Approximate values from a learned model for real and hypothetical materials (not simulated directly):

ML-r²SCAN gives SrPd8Mn4 (space group I4/mmm) an atomisation energy per atom of 4.14 eV atom⁻¹.
ML-r²SCAN predicts that Ru2In2C (space group P-3m1) has an atomisation energy per atom of 5.01 eV atom⁻¹.